A fitted model's guesses for materials that may not exist

At the ML-HSE06+SOC level, the interface of MgSeTe (Te content 18.75%) with In0.5625Al0.4375As0.75P0.25, (001) orientation, at the in-plane lattice constant of GaAs (remark: this method failed a lab check) shows a VBO (MgSe0.8125Te0.1875 relative to In0.5625Al0.4375As0.75P0.25) of -0.96 eV.

At the ML-r²SCAN level, the neutral tin vacancy in SnO2 (tin dioxide) (space group I4/mmm) (Sn-rich) shows an E_f of 11.65 eV.

According to an ML model of a dielectric-dependent hybrid+SOC, the interface of β-AlIn0.5Ga0.5O3 with β-Al0.25In0.5Ga1.25O3, (001) orientation, at the in-plane lattice constant of β-Ga2O3 (remark: this method failed a lab check) has a CBO (β-Al0.25In0.5Ga1.25O3 relative to β-AlIn0.5Ga0.5O3) of -0.31 eV.

According to ML-r²SCAN with HSE06's shift, a-Ge12Sb34Se49Te5 (remark: a learned potential made the glass; this method failed a lab check) has a predicted Tauc gap of 1.06 eV.